Output of a DFT surrogate for materials that may not exist:

We ran ML-HSE06 on orthorhombic RbNpP₂O₈ (space group P222₁) and found that its estimated SOC-corrected band gap is 2.93 eV.
We ran ML-r2SCAN on hexagonal GaPd₂Ca (space group P6₃/mmc) and found that its estimated SOC-corrected band gap is 0.01 eV.
When Sr2GeAs2 (space group Cmc21) is calculated with ML-HSE06, the estimated SOC-corrected band gap is 0.63 eV.
When K8Sn3SbTe4 (space group R-3m) is calculated with ML-r²SCAN+rVV10, the estimated SOC-corrected band gap is 0.10 eV.
We ran ML-HSE06 on triclinic AlBi₂F₁₂ (space group P-1) and found that its estimated SOC-corrected band gap is 1.77 eV.
When rhombohedral ScTlNa₂Br₆ (space group R3) is calculated with ML-HSE06, the estimated SOC-corrected band gap is 3.89 eV.
When monoclinic YInMg₂F₈ (space group C2/m) is calculated with ML-HSE06, the estimated SOC-corrected band gap is 4.54 eV.
When rhombohedral GaYNa₂I₆ (space group R3) is calculated with ML-r²SCAN+rVV10, the estimated SOC-corrected band gap is 2.80 eV.
When tetragonal As₂TiIn (space group P4/mmm) is calculated with ML-r2SCAN, the estimated SOC-corrected band gap is 0.00 eV.
When cubic CdBr₂Cl₂ (space group F-43m) is calculated with ML-r²SCAN+D4, the estimated SOC-corrected band gap is 1.98 eV.
We ran ML-HSE06 on Mg2O(OH)2 (space group P-3m1) and found that its estimated SOC-corrected band gap is 5.81 eV.
We ran ML-HSE06 on orthorhombic ZnCa₂BaO₄ (space group Cmcm) and found that its estimated SOC-corrected band gap is 4.65 eV.
We ran ML-r2SCAN on orthorhombic CrSe₂O₇ (space group Pca2₁) and found that its estimated SOC-corrected band gap is 0.46 eV.
We ran ML-HSE06 on monoclinic SrOHF (space group C2) and found that its estimated SOC-corrected band gap is 6.45 eV.
When monoclinic Cd₃ZnTl₆Mg₂Br₁₈ (space group Cc) is calculated with ML-HSE06, the estimated SOC-corrected band gap is 3.60 eV.
When monoclinic ordered Rb₀.₅K₀.₅AsS₂ (space group C2) is calculated with ML-HSE06, the estimated SOC-corrected band gap is 2.56 eV.